# Output of a DFT surrogate for known or invented materials

[ML-r2SCAN] Sm3AlO6 (P1), (031) surface: surface energy per unit area = 1.2 J/m2